Estimates for ideal, clean interfaces

According to ML-estimated r2SCAN+rVV10, Ir2Si (010) on cubic zinc sulfide (110) (remark: this method failed a lab check: work of separation) has a work of separation of 1.44 J m⁻². According to ML-estimated r2SCAN+rVV10, indium phosphide (110) on barium zincate (01-12) has a work of separation of 1.28 J m⁻². At the ML-estimated r2SCAN+rVV10 level, YPt2 (110) on gadolinium aluminate (100) (remark: this method failed a lab check: work of separation) shows a work of separation of 2.03 J m⁻². According to ML-estimated r2SCAN+rVV10, Nb2B3 (010) on aluminum antimonide (110) (remark: this method failed a lab check: work of separation) has a work of separation of 2.71 J m⁻². According to ML-estimated r2SCAN+rVV10, potassium bismuth sulfide (10-14) on tetragonal barium titanate (210) has a work of separation of 1.09 J m⁻². According to ML-estimated r2SCAN+rVV10, LaRh2 (110) on LaNi2 (100) has a work of separation of 2.97 J m⁻². At the ML-estimated r2SCAN+rVV10 level, LaZn5 (0001) on La4Ti3O12 (0001) (remark: this method failed a lab check: work of separation) shows a work of separation of 1.45 J m⁻². At the ML-estimated r2SCAN+rVV10 level, Pm-3m KMgF3(100) on P42/mnm ZnF2(101) shows a work of separation of 0.61 J m⁻². According to ML-estimated r2SCAN+rVV10, the molybdenum (110)–B-terminated yttrium diboride (0001) interface (remark: this method has passed no lab check, and failed one on pairs that react) has a work of separation of 6.27 J m⁻². According to ML-estimated r2SCAN+rVV10, TiGa3 (112) on YGa2 (10-11) has a work of separation of 2.16 J m⁻². At the ML-estimated r2SCAN+rVV10 level, C2/m Nb2Se(001) on P42/mnm MnF2(100) (remark: this method failed a lab check: work of separation) shows a work of separation of 0.88 J m⁻². According to ML-estimated r2SCAN+rVV10, Im-3m Ir3Ge7(100) on Amm2 BaTiO3(100) (remark: this method failed a lab check: work of separation) has a work of separation of 1.06 J m⁻². At the ML-estimated r2SCAN+rVV10 level, Pm-3m TbMg(100) on I4/mmm Sr2TiO4(001) (remark: this method failed a lab check: work of separation) shows a work of separation of 2.32 J m⁻². At the ML-estimated r2SCAN+rVV10 level, HoTl (100) on SrNb4O6 (001) shows a work of separation of 2.49 J m⁻². At the ML-estimated r2SCAN+rVV10 level, iron diphosphide (010) on Ba4As2O (101) shows a work of separation of 0.9 J m⁻². At the ML-estimated r2SCAN+rVV10 level, titanium trialuminide (001) on hexagonal cobalt (10-10) shows a work of separation of 4.23 J m⁻². At the ML-estimated r2SCAN+rVV10 level, P6/mmm YCo5(11-21) on R32 Ni3Se2(01-12) shows a work of separation of 1.98 J m⁻². At the ML-estimated r2SCAN+rVV10 level, P41212 Ti5Si4(101) on P-4m2 InGaSb2(100) [zincblende (110)] (remark: this method failed a lab check: work of separation) shows a work of separation of 1.96 J m⁻². At the ML-estimated r2SCAN+rVV10 level, hafnium carbide (100) on iridium monosilicide (101) shows a work of separation of 2.93 J m⁻². At the ML-estimated r2SCAN+rVV10 level, copper disulfide (100) on palladium (111) shows a work of separation of 2.08 J m⁻². According to ML-estimated r2SCAN+rVV10, erbium antimonide (100) on titanium carbide (100) has a work of separation of 1.64 J m⁻². According to ML-estimated r2SCAN+rVV10, P21/m Ir4Si5(100) on Pnma LaAsTe(100) (remark: this method failed a lab check: work of separation) has a work of separation of 1.17 J m⁻². According to ML-estimated r2SCAN+rVV10, CaZn2P2 (0001) on Ba2NF (01-12) has a work of separation of 0.57 J m⁻². According to ML-estimated r2SCAN+rVV10, gold (100) on HfSiS (001) has a work of separation of 0.84 J m⁻².